A fitted model's guesses (not calculations).

[ML-DFT (r2SCAN)] amorphous SiO2/HfO2 with an oxide layer of 75% Nb and 25% Li (remark: a learned potential made the glass; this method failed a lab check; the HfO2 is largely crystalline): Vt shift = -0.434 V
[ML-DFT (r2SCAN)] SnTiCaBaO6(1 1 0) slab (F-43m): surface energy per unit area = 1.26 J/m^2